glassy Te-Ga-S-Si (30 at.% Ga, 18 at.% S and 4 at.% Si, balance Te) / ML-r2SCAN+D3 (remark: a learned potential made the glass) / predicted gap without tail states: 1.31 eV
Ca<sub>2</sub>MgC<sub>3</sub>O<sub>9</sub> (P31c, #159) / ML-r2SCAN / mean electron mass: 2.00 m_e
Cr<sub>3</sub>Al<sub>2</sub>CuS<sub>8</sub> (R3m, #160) / ML-r2SCAN / predicted band gap: 1.25 eV
amorphous Hf88Ba12 oxide / ML-r2SCAN with HSE06's shift (remark: a learned potential made the glass; this method failed a lab check) / predicted Tauc gap: 5.51 eV
Cu(001) on Nb-ended Nb2AlC(0001) (211 MAX structure) / ML-r2SCAN+rVV10 (remark: this method failed a lab check) / work of separation: 4.33 J/m²
Sn<sub>3</sub>IrMg (P4<sub>2</sub>/mnm, #136) / ML-r2SCAN / plasma frequency: 3.50 eV
amorphous Zn11S54Te35 / ML-r2SCAN+rVV10 (remark: a learned potential made the glass) / formation energy: -0.04 eV/atom
IrGd<sub>3</sub>Te<sub>2</sub>(001) slab (I4/mmm, #139) / ML-r2SCAN / surface energy: 0.26 J/m2
Ca<sub>2</sub>Si<sub>7</sub>Ge<sub>2</sub>Se<sub>16</sub>O<sub>4</sub> (P3<sub>2</sub>21, #154), Si self-interstitial, optimal growth conditions for forming the defect / ML-r2SCAN with HSE06 band edges (remark: further charges may be stable) / formation energy with Fermi level in mid gap: 3.51 eV
Ti<sub>8</sub>ScN<sub>11</sub> (P-1, #2) / ML-PBEsol / bulk modulus: 236 GPa
PtTiO4 (Pnma), O migration by the vacancy mechanism, charge: -2, path: the easiest / ML-HSE06 on a learned potential's paths / migration barrier: 1.14 eV
WSrOSe<sub>2</sub> (P2<sub>1</sub>2<sub>1</sub>2<sub>1</sub>, #19), V<sub>Sr</sub> migration, ion charge: 2, path: the easiest / ML-HSE06 on a learned potential's paths / migration barrier: 1.25 eV